Formula  Theory  Remark  Electron barrier [eV]
monolayer BiOCl on Pd(100)  ML-r2SCAN+rVV10 with HSE06 band edges  this method failed a lab check  0.01
monolayer MoSSe (Se side down) on VSe2  ML-r2SCAN+rVV10 with HSE06 band edges  this method failed a lab check  1.45